Rough figures, taken from calculations and perturbed at random.

For the AlAsSb (Sb fraction 0.75)/In0.625Ga0.375As0.6875Sb0.3125 interface grown on GaSb(110), the hole barrier from the first layer into the second at the approximate HSE06 with spin–orbit coupling level of theory is -0.2 eV.
Note on the HgMgSe (Hg fraction 0.4375)/CdSSe (Se fraction 0.4375) interface grown on GaSb(110): hole barrier from the first layer into the second with approximate HSE06 with spin–orbit coupling is 0.19 eV.
Question: For the β-AlIn0.5Ga0.5O3/β-(In0.25Ga0.75)2O3 interface grown on β-In0.5Ga1.5O3(001) (remark: this method failed a lab check: barrier for holes), what is the hole barrier from the first layer into the second in approximate dielectric-dependent hybrid with spin–orbit coupling? Answer: -0.22 eV.
Q: What is the approximate HSE06 with spin–orbit coupling hole barrier from the first layer into the second for the AlAsSb (Sb fraction 0.5625)/In0.5Al0.5As0.875Sb0.125 interface grown on InAs0.875Sb0.125(001)? A: about 0.0 eV.
For the InGaSb (In fraction 0.75)/InAlSb (In fraction 0.4375) interface grown on InAs0.4375Sb0.5625(001), the hole barrier from the first layer into the second at the approximate HSE06 with spin–orbit coupling level of theory is 0.25 eV.
For a system consisting of ZnO/Mg0.125Zn0.875O on GaN(10−10) (remark: this method failed a lab check: barrier for holes), the approximate HSE06 with spin–orbit coupling hole barrier from the first layer into the second is 0.17 eV.
Note on the InAs/GaSb interface grown on InP0.6875Sb0.3125(001): hole barrier from the first layer into the second with approximate HSE06 with spin–orbit coupling is about -0.59 eV.
Density functional theory with approximate dielectric-dependent hybrid with spin–orbit coupling puts the hole barrier from the first layer into the second for the Sr0.5Pb0.5Sn0.5Ti0.5O3/PbTiO3 interface grown on PbTiO3(001) at -0.21 eV.
Within approximate HSE06 with spin–orbit coupling, the hole barrier from the first layer into the second for the AlPSb (Sb fraction 0.375)/AlGaAs (Al fraction 0.3125) interface grown on Al0.625Ga0.375As(001) comes to about 0.15 eV.
